Estimates, from a fitted model

# ML-estimated Debye temperature [K]; ML-estimated total thermal conductivity [W/m·K]; ML-estimated volume per atom [Å³]; ML-estimated bulk modulus [GPa]
BiPtS, 201 8.5 21.1 102
PrRhIn, 211 12.6 22.3 88
VNiSb, 316 5.1 16.58 119
W3Ge, 411 32.8 15.20 289
TiWC, 495 32.8 12.20 269
Fe0.61Sb2Co0.39S4 (Pnma, #62), 249 1.27 21.5 39.1
CoC2PS9, 213 2.55 23.7 13.9
SrOsIn6, 203 10.0 24.5 61
magnesium germanium arsenide, 296 8.4 24.3 63
Zr6V2Ni, 235 5.4 19.67 103
Sr8Ga28.53Si17.47, 312 14.1 20.8 64
SrSm2Te4, 181 1.13 34.9 39.7
Nb1.6Mn1.4, 422 34.4 14.66 171
BaHg2Se3, 155 0.393 29.6 35.6
EuPd2.97Au0.03B0.48, 220 15.8 16.42 130
As2CsSi2, 216 2.74 28.9 25.6
Y2ErPS7, 306 1.16 21.3 65
Li0.288Cu0.012TaS2, 257 3.07 18.41 79
ZnSe0.46Te0.54, 247 6.4 25.3 59
Re2Mo4Se8, 224 7.3 20.2 51
SrAg2GeSe4 (Ama2, #40), 176 0.495 25.4 39.7
Nb2S, 368 7.4 17.16 164
V2GaC, 592 31.2 11.96 191
ZrP1.62S0.38, 479 10.1 17.22 139
NbCo2As2, 352 9.0 14.00 156
HfSiPd2, 235 10.0 15.53 169
Hf0.44Zr0.56, 245 21.4 22.8 100
EuCu2Si1.07Ge0.93, 289 26.2 17.09 86
AgSn, 187 55 22.2 62
SrGa0.36Al0.64Ge, 281 11.2 25.0 50
TmAg2Ge2, 266 27.7 19.11 90
Gd5Sn2Se2, 211 2.85 26.6 66